{"formula": "Y16MnGa15O48", "sg": "P1", "case": "at 300 K", "xc": "ML-r2SCAN", "isotopically pure lattice thermal conductivity [W/(m K)]": 5}